Sc2IrO5 in No. 15 was studied in ML-r²SCAN, where its electron effective mass equals 5 electron masses. Ba5In2Ge2Bi6O20 in No. 11 was studied in ML-r²SCAN, where its electron effective mass equals 0.8 electron masses. Tl2Br5 in No. 2 was studied in ML-r²SCAN, where its electron effective mass equals 1.5 electron masses. Sn2CeGeO6 in No. 12 was studied in ML-r²SCAN+U, where its electron effective mass equals 26 electron masses. Within ML-r²SCAN, Cu6ZnFe2Ge3S12 in No. 82 is found to have an electron effective mass of 3 electron masses. Na9Ge4Bi3Se19 in No. 12 was studied in ML-r²SCAN+rVV10, where its electron effective mass equals 1.1 electron masses. In2MnFe3(AsO4)6 in No. 146 was studied in ML-r²SCAN+U, where its electron effective mass equals 18 electron masses. Within ML-r²SCAN+rVV10, Cu2B2S7 in No. 15 is found to have an electron effective mass of 1.0 electron masses.